ML-r²SCAN gives the (001) surface of Fe₂O₆W (space group No. 136) an estimated band gap energy at the crystal face of 1.9 eV.